| crystal | symmetry | case | theory | remark | result |
|---|---|---|---|---|---|
| NaAc3CdO6 | No. 2 | - | ML-r²SCAN | - | hole effective mass m_h* 2.5 m₀ |
| BaCaMg2Pd | No. 123 | - | ML-r²SCAN | - | plasma frequency ω_p 3.5 eV |
| ScGa2/ZnO(000-1) interface | - | - | ML-r2SCAN with HSE06 band edges | this method failed a lab check | n-type Schottky barrier 0.0 eV |
| Cu | No. 225 | dilute Sb dopant | ML-r²SCAN | - | ΔH_sol (elemental solute reference) 0.9 eV |
| SrPr4Ti7Ge2O25 | No. 5 | - | ML-r²SCAN | - | high-frequency relative permittivity 5.1 |
| Na2Zn2InAlS6 | No. 5 | - | ML-HSE06 | - | estimated band-gap energy 3.4 eV |
| GaAs/Al0.5625Ga0.4375As0.4375Sb0.5625 on InAs(001) | - | - | ML-HSE06 with spin–orbit coupling | this method failed a lab check | E_v(GaAs) - E_v(Al0.5625Ga0.4375As0.4375Sb0.5625) 0.1 eV |
| Ir(111)/C-terminated Ti3AlC(001) (antiperovskite type) interface | - | - | ML-r2SCAN+rVV10 | this method failed a lab check | work of separation (WoS) 4.9 J m⁻² |